* MgSe₁₋ₓTeₓ (x = 0.0625)/InP interface on InP(110): ML-HSE06 + spin-orbit coupling (remark: this method failed a lab check) valence band offset of MgSe₀.₉₃₇₅Te₀.₀₆₂₅ with respect to InP -1.08 eV
* InₓGa₁₋ₓAs (x = 0.25)/GaP₁₋ₓSbₓ (x = 0.1875) interface on Al₀.₇₅Ga₀.₂₅P(001): ML-HSE06 + spin-orbit coupling (remark: this method failed a lab check) valence band offset of In₀.₂₅Ga₀.₇₅As with respect to GaP₀.₈₁₂₅Sb₀.₁₈₇₅ 0.22 eV
* In₀.₈₇₅Ga₀.₁₂₅As₀.₁₂₅P₀.₈₇₅/Zn₀.₆₂₅Mg₀.₃₇₅Se₀.₅₆₂₅Te₀.₄₃₇₅ interface on In₀.₅Al₀.₅As(001): ML-HSE06 + spin-orbit coupling (remark: this method failed a lab check) valence band offset of In₀.₈₇₅Ga₀.₁₂₅As₀.₁₂₅P₀.₈₇₅ with respect to Zn₀.₆₂₅Mg₀.₃₇₅Se₀.₅₆₂₅Te₀.₄₃₇₅ 0.23 eV
* GaP/Si0.4375Ge0.5625 on Si0.09375Ge0.90625(001): ML-HSE06 + spin-orbit coupling (remark: this method failed a lab check) valence band offset of GaP with respect to Si₀.₄₃₇₅Ge₀.₅₆₂₅ -0.48 eV
* In₀.₅₆₂₅Al₀.₀₆₂₅Ga₀.₃₇₅As/Al₀.₂₅Ga₀.₇₅As₀.₉₃₇₅Sb₀.₀₆₂₅ interface on InP(001): ML-HSE06 + spin-orbit coupling (remark: this method failed a lab check) valence band offset of In₀.₅₆₂₅Al₀.₀₆₂₅Ga₀.₃₇₅As with respect to Al₀.₂₅Ga₀.₇₅As₀.₉₃₇₅Sb₀.₀₆₂₅ -0.11 eV
* Si₁₋ₓGeₓ (x = 0.28125)/In₀.₈₁₂₅Ga₀.₁₈₇₅As₀.₀₆₂₅P₀.₉₃₇₅ interface on Ge(001): ML-HSE06 + spin-orbit coupling (remark: this method failed a lab check) valence band offset of Si₀.₇₁₈₇₅Ge₀.₂₈₁₂₅ with respect to In₀.₈₁₂₅Ga₀.₁₈₇₅As₀.₀₆₂₅P₀.₉₃₇₅ 0.35 eV
* In0.125Ga0.875As/In0.375Al0.625As0.9375P0.0625 on In0.125Ga0.875As(001): ML-HSE06 + spin-orbit coupling (remark: this method failed a lab check) valence band offset of In₀.₁₂₅Ga₀.₈₇₅As with respect to In₀.₃₇₅Al₀.₆₂₅As₀.₉₃₇₅P₀.₀₆₂₅ 0.28 eV
* InAs/In₀.₆₂₅Ga₀.₃₇₅As₀.₉₃₇₅Sb₀.₀₆₂₅ interface on In₀.₄₃₇₅Al₀.₅₆₂₅As(001): ML-HSE06 + spin-orbit coupling (remark: this method failed a lab check) valence band offset of InAs with respect to In₀.₆₂₅Ga₀.₃₇₅As₀.₉₃₇₅Sb₀.₀₆₂₅ 0.02 eV